InAs0.4375P0.5625/In0.1875Al0.8125As0.5625Sb0.4375 on In0.0625Ga0.9375As(110) by ML-HSE06 + SOC (remark: this method failed a lab check) → valence band offset E$_{v}$(InAs$_{0.4375}$P$_{0.5625}$) − E$_{v}$(In$_{0.1875}$Al$_{0.8125}$As$_{0.5625}$Sb$_{0.4375}$) -0.3 eV